Surrogate-model predictions

formula & method & remark & W$_{sep}$ [J/m²] \\
\hline
P63/mmc Nb2GaC(0001) on F-43m AlAs(110) & surrogate r²SCAN+rVV10 & this method failed a lab check: work of separation & 2.91 \\
rutile IrO$_{2}$(101)/orthorhombic MgB$_{4}$(001) stack & surrogate r²SCAN+rVV10 & this method failed a lab check: work of separation & 4.21 \\
cubic ScS(100)/cubic LuMg(100) stack & surrogate r²SCAN+rVV10 & - & 2.23 \\
rhombohedral Ti$_{8}$C$_{5}$(0001)/cubic LaPt$_{2}$(111) stack & surrogate r²SCAN+rVV10 & - & 3.35 \\
La(111)/LaPO$_{4}$(010) (monazite type) interface & surrogate r²SCAN+rVV10 & this method failed a lab check: a work of adhesion's change between two substrates & 0.96 \\
rock-salt KF(100)/trigonal CaO$_{2}$H$_{2}$(0001) stack & surrogate r²SCAN+rVV10 & - & 0.38 \\
cubic TaC(100)/monoclinic Pb$_{2}$O$_{3}$(100) stack & surrogate r²SCAN+rVV10 & this method failed a lab check: work of separation & 1.8 \\
MAX-phase Ti$_{2}$AlN(0001)/hexagonal LiO(11-20) stack & surrogate r²SCAN+rVV10 & this method failed a lab check: work of separation & 7.68 \\
cubic KZnF$_{3}$(110)/rhombohedral NaLuS$_{2}$(10-14) stack & surrogate r²SCAN+rVV10 & - & 0.68 \\
hexagonal Ru(10-11)/trigonal SrMg$_{2}$Sb$_{2}$(0001) stack & surrogate r²SCAN+rVV10 & this method failed a lab check: work of separation & 2.11 \\
cubic TiN(100)/MAX-phase V$_{2}$GaC(0001) stack & surrogate r²SCAN+rVV10 & - & 3.12 \\
D03 LaMg$_{3}$(100)/hexagonal ScB$_{2}$(0001) stack & surrogate r²SCAN+rVV10 & - & 3.96 \\
hexagonal NbSi$_{2}$(10-10)/trirutile Bi$_{2}$MgO$_{6}$(110) stack & surrogate r²SCAN+rVV10 & this method failed a lab check: work of separation & 5.69 \\
WC-type ZrTe(10-11)/cubic YH$_{2}$(110) stack & surrogate r²SCAN+rVV10 & - & 1.94 \\
Cmcm YSi(111) on C2/m In2Si2O7(010) & surrogate r²SCAN+rVV10 & this method failed a lab check: work of separation & 2.13 \\
monoclinic TaSb$_{2}$(001)/trigonal HfSe$_{2}$(0001) stack & surrogate r²SCAN+rVV10 & this method failed a lab check: work of separation & 1.12 \\
fcc Pb(100)/tetragonal Ta$_{2}$Si(101) stack & surrogate r²SCAN+rVV10 & - & 1.99 \\
tetragonal W$_{2}$B(211)/hexagonal Hf$_{5}$Al$_{3}$N(10-10) stack & surrogate r²SCAN+rVV10 & - & 4.34 \\
monoclinic Ta$_{6}$S(100)/B2 YAg(110) stack & surrogate r²SCAN+rVV10 & - & 2.6 \\
orthorhombic LaRh(010)/hexagonal Zr$_{5}$Ge$_{3}$(10-10) stack & surrogate r²SCAN+rVV10 & - & 2.46 \\
Fd-3m CoAl2O4(100) on Pm-3m BaSnO3(100) & surrogate r²SCAN+rVV10 & - & 2.18 \\
hexagonal AlB$_{2}$(0001)/orthorhombic SrCO$_{3}$(001) stack & surrogate r²SCAN+rVV10 & this method failed a lab check: work of separation & 0.44 \\
Cmcm YGe(001) on P63mc BeO(10-10) & surrogate r²SCAN+rVV10 & this method failed a lab check: work of separation & 0.94 \\
P-421c Pd4S(100) on P63/mmc Ti3Al(0001) & surrogate r²SCAN+rVV10 & - & 5.04 \\
Pnma IrGe(011) on R-3m SnSb2Te4(0001) & surrogate r²SCAN+rVV10 & this method failed a lab check: work of separation & 0.75 \\
hexagonal TaB$_{2}$(10-11)/orthorhombic SrSn(010) stack & surrogate r²SCAN+rVV10 & - & 1.17 \\
cubic TaC(100)/orthorhombic Sr$_{2}$Si(001) stack & surrogate r²SCAN+rVV10 & this method failed a lab check: work of separation & 1.01 \\
orthorhombic BaGeO$_{3}$(001)/orthorhombic SiSe$_{2}$(100) stack & surrogate r²SCAN+rVV10 & - & 0.21 \\
cubic TiN(100)/CsCl-type YbPd(110) stack & surrogate r²SCAN+rVV10 & - & 1.5 \\
hexagonal PtSb(10-11)/tetragonal Zr$_{2}$Si(101) stack & surrogate r²SCAN+rVV10 & - & 3.34 \\
orthorhombic NiGe(001)/CsCl-type YbIn(100) stack & surrogate r²SCAN+rVV10 & - & 2.32 \\
hexagonal Ru(0001)/cubic Ca$_{3}$SnO(110) stack & surrogate r²SCAN+rVV10 & this method failed a lab check: work of separation & 1.71 \\